Estimated by a model fitted to DFT

BaMoO3(100) [Pm-3m] on NbRuSb(100) [F-43m] by ML-estimated r2SCAN+rVV10 (remark: this method failed a lab check: work of separation) → ideal work of separation (W_sep) 1.66 J/m2
In(001) [I4/mmm] on TaRu(111) [P4/mmm] by ML-estimated r2SCAN+rVV10 → ideal work of separation (W_sep) 3.28 J/m2
YF3(010) [Pnma] on HfO2(111) [Fm-3m] by ML-estimated r2SCAN+rVV10 → ideal work of separation (W_sep) 1.05 J/m2
YMg(110) [Pm-3m] on Nb2C(201) [Pnma] by ML-estimated r2SCAN+rVV10 → ideal work of separation (W_sep) 3.2 J/m2
HfIr3(110) [Pm-3m] on ZnSe(100) [F-43m] by ML-estimated r2SCAN+rVV10 (remark: this method failed a lab check: work of separation) → ideal work of separation (W_sep) 2.18 J/m2
P-3m1 Zr5Te6(10-10) on Pbcn Mo2C(101) by ML-estimated r2SCAN+rVV10 → ideal work of separation (W_sep) 2.7 J/m2
TlSbTe2(10-14) [R-3m] on AlTaO4(010) [Pbcn] by ML-estimated r2SCAN+rVV10 → ideal work of separation (W_sep) 0.64 J/m2
P4/mmm TiAl(001) on Fm-3m Cu(100) by ML-estimated r2SCAN+rVV10 → ideal work of separation (W_sep) 3.97 J/m2
Pnma NiSi(001) on Pm-3m YbHg(110) by ML-estimated r2SCAN+rVV10 → ideal work of separation (W_sep) 2.45 J/m2
P4/mbm V3B2(201) on I4/mcm TlInTe2(110) by ML-estimated r2SCAN+rVV10 (remark: this method failed a lab check: work of separation) → ideal work of separation (W_sep) 1.97 J/m2
V(100) [Im-3m] on ZrGe(010) [Pnma] by ML-estimated r2SCAN+rVV10 → ideal work of separation (W_sep) 3.53 J/m2
Pm(0001) [P6_3/mmc] on NiAl(110) [Pm-3m] by ML-estimated r2SCAN+rVV10 → ideal work of separation (W_sep) 2.82 J/m2